- orthorhombic SmOCl (Pnnm, orthorhombic), at 300 K: ML-r2SCAN+rVV10 phonon thermal diffusivity D_ph 2.1 mm²/s
- orthorhombic Cd₃BCNCl₂ (Pnma, orthorhombic), at 300 K: ML-r2SCAN phonon thermal diffusivity D_ph 0.7 mm²/s
- monoclinic MgAs₂O₂F₈ (C2/m, monoclinic), at 300 K: ML-r2SCAN+rVV10 phonon thermal diffusivity D_ph 1.0 mm²/s
- NdBi2O4F (Cm), at 300 K: ML-r2SCAN phonon thermal diffusivity D_ph 1.2 mm²/s